Crystal  Symmetry  Theory  Remark  Result
hexagonal MoSe2(0001) covered by cubic AlP(100)  -  ML-r2SCAN+rVV10 with HSE06 band edges  -  valence band offset ΔEv (positive if lower in MoSe2) 0.06 eV
triclinic SiPF7  P1  ML-DFT-r2SCAN  without LO-TO splitting  highest phonon wavenumber at q = 0 (without LO–TO splitting) 966 1/cm